Estimates, from a fitted model

# ML-estimated elastic constant C44 [gigapascals]; ML-estimated volume per atom [Å³]; ML-estimated bulk modulus [GPa]; ML-estimated total thermal conductivity [W m⁻¹ K⁻¹]
Au1 Pb1: 21, 23.8, 65, 45
Cl1 F1 Mg1: 24, 16.23, 49.7, 5.9
hexagonal Dy9.21IrCd3.79 (space group P63/mmc, #194): 31, 27.0, 59, 3.2
MgFeRh2: 90, 14.14, 165, 43
Y0.85Dy0.15: 24, 32.9, 39.9, 11
O7 Tb2 Zr2: 90, 13.25, 170, 2.0
cubic Ga1 O1 (space group Fm-3m, #225): 49, 13.25, 120, 16
Nb4.74Pt8.26: 140, 15.71, 248, 38
Mg0.91Tl0.09 (space group P63/mmc): 20, 23.1, 36.1, 38
Pb3MnNb2O9: 56, 13.66, 108, 1.3
TaGa2 (space group P6/mmm): 61, 16.90, 131, 15
Cr2 O8 Zr1: 34, 14.56, 53, 3.9
B0.03Fe0.943O0.97: 48, 10.14, 158, 5.0
Ni0.9Cu0.1O: 90, 9.18, 181, 13
F8 Na1 Re1: 12, 13.78, 18.4, 1.3
In0.3Ni0.7: 51, 13.37, 149, 18